La2BeO4 in P21/c by ML-r2SCAN+U (remark: without LO-TO splitting) → highest-frequency Γ mode without LO–TO splitting 821 cm⁻¹
Na$_{3}$BaSr$_{2}$Sb$_{3}$ in #38 by ML-r2SCAN+rVV10 (remark: without LO-TO splitting) → highest-frequency Γ mode without LO–TO splitting 193 cm⁻¹
Sr2CaF6 in I4/mmm by ML-DFT-r2SCAN (remark: without LO-TO splitting) → highest-frequency Γ mode without LO–TO splitting 386 cm⁻¹
VO(SO4) in Pnma by ML-DFT-r2SCAN (remark: without LO-TO splitting) → highest-frequency Γ mode without LO–TO splitting 1250 cm⁻¹
Sr3Ga2Sb4 in C2/c by ML-r2SCANh (remark: without LO-TO splitting) → highest-frequency Γ mode without LO–TO splitting 210 cm⁻¹
K$_{2}$SrPd$_{10}$O$_{22}$ in #2 by ML-r2SCANh (remark: without LO-TO splitting) → highest-frequency Γ mode without LO–TO splitting 687 cm⁻¹
Li$_{5}$AgS$_{3}$ in #15 by ML-r2SCAN+rVV10 (remark: without LO-TO splitting) → highest-frequency Γ mode without LO–TO splitting 451 cm⁻¹
HgC$_{2}$NH$_{8}$Br$_{3}$ in #1 by ML-DFT-r2SCAN (remark: without LO-TO splitting) → highest-frequency Γ mode without LO–TO splitting 3359 cm⁻¹
AgMg$_{2}$BiS$_{4}$ in #31 by ML-r2SCANh (remark: without LO-TO splitting) → highest-frequency Γ mode without LO–TO splitting 352 cm⁻¹
Sr$_{3}$AgBiO$_{6}$ in #167 by ML-DFT-r2SCAN (remark: without LO-TO splitting) → highest-frequency Γ mode without LO–TO splitting 577 cm⁻¹
ZrTl$_{2}$Cu$_{2}$HgSe$_{5}$ in #12 by ML-r2SCAN+rVV10 (remark: without LO-TO splitting) → highest-frequency Γ mode without LO–TO splitting 244 cm⁻¹
Sr3Fe6MoS14 in F222 by ML-r2SCAN+rVV10 (remark: without LO-TO splitting) → highest-frequency Γ mode without LO–TO splitting 418 cm⁻¹
Ti$_{6}$Si$_{2}$CN$_{6}$F$_{18}$ in #46 by ML-r2SCANh (remark: without LO-TO splitting) → highest-frequency Γ mode without LO–TO splitting 2040 cm⁻¹
MgBeSi$_{2}$N$_{4}$ in #82 by ML-DFT-r2SCAN (remark: without LO-TO splitting) → highest-frequency Γ mode without LO–TO splitting 904 cm⁻¹
SrLaFeTaO$_{6}$ in #7 by ML-r2SCAN+U (remark: without LO-TO splitting) → highest-frequency Γ mode without LO–TO splitting 772 cm⁻¹
Tl$_{2}$PtZrS$_{4}$ in #15 by ML-r2SCAN+rVV10 (remark: without LO-TO splitting) → highest-frequency Γ mode without LO–TO splitting 365 cm⁻¹
BiTa(P$_{2}$O$_{7}$)$_{2}$ in #14 by ML-DFT-r2SCAN (remark: without LO-TO splitting) → highest-frequency Γ mode without LO–TO splitting 1316 cm⁻¹
CH$_{3}$Cl$_{3}$Se in #14 by ML-r2SCAN+rVV10 (remark: without LO-TO splitting) → highest-frequency Γ mode without LO–TO splitting 3114 cm⁻¹
CaYAl$_{3}$O$_{7}$ in #2 by ML-DFT-r2SCAN (remark: without LO-TO splitting) → highest-frequency Γ mode without LO–TO splitting 920 cm⁻¹
AgScS2 in R-3m by ML-DFT-r2SCAN (remark: without LO-TO splitting) → highest-frequency Γ mode without LO–TO splitting 356 cm⁻¹
Ba$_{2}$ThZrN$_{4}$ in #2 by ML-DFT-r2SCAN (remark: without LO-TO splitting) → highest-frequency Γ mode without LO–TO splitting 674 cm⁻¹
AgPtRuBa$_{6}$ in #15 by ML-DFT-r2SCAN (remark: without LO-TO splitting) → highest-frequency Γ mode without LO–TO splitting 145 cm⁻¹
CuAgF$_{5}$ in #2 by ML-DFT-r2SCAN (remark: without LO-TO splitting) → highest-frequency Γ mode without LO–TO splitting 578 cm⁻¹
Tl$_{4}$As$_{2}$O$_{7}$ in #164 by ML-DFT-HSE06 (remark: without LO-TO splitting) → highest-frequency Γ mode without LO–TO splitting 858 cm⁻¹
C11H9AgCl4N2O2 in P21 by ML-r2SCAN+rVV10 (remark: without LO-TO splitting) → highest-frequency Γ mode without LO–TO splitting 3398 cm⁻¹
Y$_{5}$Sb$_{2}$O$_{12}$ in #12 by ML-DFT-r2SCAN (remark: without LO-TO splitting) → highest-frequency Γ mode without LO–TO splitting 698 cm⁻¹
GaCr$_{3}$VTe$_{8}$ in #160 by ML-r2SCAN+rVV10 (remark: without LO-TO splitting) → highest-frequency Γ mode without LO–TO splitting 252 cm⁻¹
Ag3InF6 in P-31c by ML-r2SCAN+rVV10 (remark: without LO-TO splitting) → highest-frequency Γ mode without LO–TO splitting 492 cm⁻¹
Na$_{2}$Mg$_{2}$Cu$_{10}$O$_{9}$ in #1 by ML-DFT-r2SCAN (remark: without LO-TO splitting) → highest-frequency Γ mode without LO–TO splitting 669 cm⁻¹
Li$_{2}$BeSiC$_{2}$ in #122 by ML-DFT-r2SCAN (remark: without LO-TO splitting) → highest-frequency Γ mode without LO–TO splitting 865 cm⁻¹
FeTi3TaO10 in P42nm by ML-r2SCAN+U (remark: without LO-TO splitting) → highest-frequency Γ mode without LO–TO splitting 851 cm⁻¹
Al2SnTe in I-42d by ML-r2SCAN+rVV10 (remark: without LO-TO splitting) → highest-frequency Γ mode without LO–TO splitting 350 cm⁻¹